Estimated by a model fitted to DFT

compound  space group  system  method  binding energy E_b (neutral defects, positive means attraction) [eV]
3C-carborundum  F-43m, No. 216  In–Al defect pair (In_Si–Al_C)  estimated HSE06  1.73